Estimates from a network trained on simulations for real and hypothetical materials (not simulated directly):

Calculations on a Ta_Hf center in HfO2 (hafnium oxide) (P2_1/c, No. 14) with ML-HSE (remark: further charges may be stable) yield a (0/-1) acceptor level below the conduction band of 0.64 eV.

With ML-HSE, we obtain for a V_Ag center in Ag2ZnSnSe3Te (Cm, No. 8) (remark: further charges may be stable) a (0/-1) acceptor level below the conduction band of 0.47 eV.

Calculations on a Mg_Y center in yttrium silver telluride YAgTe2 (P-42_1m, No. 113) with ML-HSE (remark: further charges may be stable) yield a (0/-1) acceptor level below the conduction band of 1.44 eV.

With ML-DD-RSH-CAM, we obtain for N on O's site in Mg5(BO3)3F (Pnma) (remark: further charges may be stable) a (0/-1) acceptor level below the conduction band of 4.97 eV.